Estimates, from a fitted model

For each compound: ML-estimated volume per atom [Å³]; ML-estimated incompressibility [GPa]; ML-estimated ΔH_f [eV/atom]; ML-estimated thermal conductivity [W/(m K)]
KS$_2$NO$_8$ | 13.96, 18.7, -1.29, 1.70
BaScCuF7 | 13.36, 51, -3.51, 1.44
intermetallic Cs$_3$V$_2$W$_9$ | 23.0, 73, 0.24, 14.8
rhombohedral HgSiF$_6$ (space group R-3) | 12.65, 29.3, -2.73, 1.96
C$_4$H$_4$O$_4$SSr | 11.17, 27.2, -0.97, 1.57
In2O(NBr)2 | 22.5, 25.8, -0.58, 2.05
Ni2H13C12Se2NO6 | 10.94, 16.9, -0.38, 2.44
sodium cerium aluminum selenide (NaCeAl$_4$Se$_8$) | 25.4, 34.9, -1.36, 1.08